Compound	Space group	System	Functional	ΔM$_{tot}$ per vacancy [μ_B]
Mg2ZrTa3N6	C2/m	neutral N vacancy	ML-DFT (r2SCAN)	0.002
RuW$_2$Te$_4$	P1, no. 1	neutral W vacancy (VW)	ML-r2SCAN+rVV10	-0.001